Machine-learning estimates, not calculations

According to estimated r2SCAN+rVV10, a film of CuAu (101) on scheelite-structured SrMoO4 (112) (remark: this method failed a lab check: a work of adhesion's change between two substrates) has a work of separation W_sep of 0.7 J m-2.
At the estimated r2SCAN+rVV10 level, Co2Al9 (101) (P21/c) on top of Mo2C (101) (Pbcn) shows a work of separation W_sep of 3.7 J m-2.
At the estimated r2SCAN+rVV10 level, Ti3B4 (001) (Immm) on top of Ta2Ni (110) (I4/mcm) shows a work of separation W_sep of 4 J m-2.
According to estimated r2SCAN+rVV10, Ta2AlC (0001) (P63/mmc) on top of Hf5Ge3 (10-10) (P63/mcm) has a work of separation W_sep of 4.8 J m-2.